Estimated by a model fitted to DFT

| compound | functional | remark | result |
|---|---|---|---|
| AgBr(111)/CsCl(110) | surrogate r2SCAN+rVV10 | - | work per unit area to separate the interface into two free surfaces 0.43 J m-2 |
| film of Cr(110) on Si-ended CoSi(111) | surrogate r2SCAN+rVV10 | this method has passed no lab check, and failed one on pairs that react | reversible work per unit area to separate the interface into two free surfaces 3.93 J m-2 |
| TiO(201)/CsCl(110) | surrogate r2SCAN+rVV10 | this method failed a lab check: work of separation | work per unit area to separate the interface into two free surfaces 0.69 J m-2 |
| Pm-3m AuZn(111) on P-3m1 Sb2Te(0001) | surrogate r2SCAN+rVV10 | - | work per unit area to separate the interface into two free surfaces 1.03 J m-2 |
| TiSb2(112)/LaRh2(111) | surrogate r2SCAN+rVV10 | - | work per unit area to separate the interface into two free surfaces 2.97 J m-2 |
| IrP3(100)/AgBr(100) | surrogate r2SCAN+rVV10 | - | work per unit area to separate the interface into two free surfaces 0.68 J m-2 |
| film of TiAl(101) on NiSi(210) | surrogate r2SCAN+rVV10 | this method has passed no lab check, and failed one on pairs that react | reversible work per unit area to separate the interface into two free surfaces 3.34 J m-2 |
| Fd-3m ScNi2(110) on Fm-3m Rb2O(110) | surrogate r2SCAN+rVV10 | this method failed a lab check: work of separation | work per unit area to separate the interface into two free surfaces 1.81 J m-2 |
| film of Ir(001) on W5Si3(101) | surrogate r2SCAN+rVV10 | this method has passed no lab check, and failed one on pairs that react | reversible work per unit area to separate the interface into two free surfaces 5.61 J m-2 |
| ZrS2(0001)/SiC(111)B (F-43m) | surrogate r2SCAN+rVV10 | - | work per unit area to separate the interface into two free surfaces 0.84 J m-2 |
| Ge4As2Te7(0001)/SrZn2P2(0001) | surrogate r2SCAN+rVV10 | - | work per unit area to separate the interface into two free surfaces 0.54 J m-2 |
| LaPb3(110)/NbGe2(10-10) | surrogate r2SCAN+rVV10 | - | work per unit area to separate the interface into two free surfaces 2.12 J m-2 |
| Pm-3m TmTl(100) on Pm-3m HoHg(110) | surrogate r2SCAN+rVV10 | - | work per unit area to separate the interface into two free surfaces 2.18 J m-2 |
| ScAl3(110)/Nb2C(100) | surrogate r2SCAN+rVV10 | - | work per unit area to separate the interface into two free surfaces 3.62 J m-2 |
| NdSe(100)/MgB2(10-10) | surrogate r2SCAN+rVV10 | - | work per unit area to separate the interface into two free surfaces 2.05 J m-2 |
| BaAg2(011)/TiSi2(010) (Cmcm) | surrogate r2SCAN+rVV10 | - | work per unit area to separate the interface into two free surfaces 1.55 J m-2 |
| Ac(110)/Ti8Se3(001) | surrogate r2SCAN+rVV10 | - | work per unit area to separate the interface into two free surfaces 1.92 J m-2 |
| MgWO4(010)/GeSe(100) | surrogate r2SCAN+rVV10 | - | work per unit area to separate the interface into two free surfaces 0.33 J m-2 |
| Co2MnSi(111)/Ac(100) | surrogate r2SCAN+rVV10 | - | work per unit area to separate the interface into two free surfaces 3.13 J m-2 |
| P4/nmm CaHI(001) on Fm-3m NaBr(100) | surrogate r2SCAN+rVV10 | - | work per unit area to separate the interface into two free surfaces 0.26 J m-2 |
| ZnGa2S4(100)/Ba2ZnBi2(010) | surrogate r2SCAN+rVV10 | - | work per unit area to separate the interface into two free surfaces 0.6 J m-2 |
| NbRu(111)/La2BiO2(103) | surrogate r2SCAN+rVV10 | - | work per unit area to separate the interface into two free surfaces 2.22 J m-2 |
| Pb(001) on SnO2-ended BaSnO3(001) (cubic perovskite structure) | surrogate r2SCAN+rVV10 | this method failed a lab check: a work of adhesion's change between two substrates | reversible work per unit area to separate the interface into two free surfaces 0.98 J m-2 |
| Zn(0001)/FeGa3(111) | surrogate r2SCAN+rVV10 | this method failed a lab check: work of separation | work per unit area to separate the interface into two free surfaces 1.65 J m-2 |
| P42/mnm V8N(110) on Fm-3m Co2MnSn(100) | surrogate r2SCAN+rVV10 | - | work per unit area to separate the interface into two free surfaces 4.94 J m-2 |
| Zr(0001)/Au(100) | surrogate r2SCAN+rVV10 | - | work per unit area to separate the interface into two free surfaces 4.15 J m-2 |
| β-Co(111)/SrMg2As2(0001) | surrogate r2SCAN+rVV10 | this method failed a lab check: work of separation | work per unit area to separate the interface into two free surfaces 1.45 J m-2 |
| film of Cd(0001) on B-ended MgB2(10−14) | surrogate r2SCAN+rVV10 | this method has passed no lab check, and failed one on pairs that react | reversible work per unit area to separate the interface into two free surfaces 1.17 J m-2 |
| Nb3Se4(11-20)/Re(10-10) | surrogate r2SCAN+rVV10 | - | work per unit area to separate the interface into two free surfaces 2.06 J m-2 |
| film of Au(001) on WO3(010) | surrogate r2SCAN+rVV10 | this method failed a lab check: a work of adhesion's change between two substrates | reversible work per unit area to separate the interface into two free surfaces 0.42 J m-2 |
| BaAg2(011)/InTe(100) | surrogate r2SCAN+rVV10 | - | work per unit area to separate the interface into two free surfaces 0.98 J m-2 |
| BaZnOS(010)/B6As(01-12) | surrogate r2SCAN+rVV10 | - | work per unit area to separate the interface into two free surfaces 1.01 J m-2 |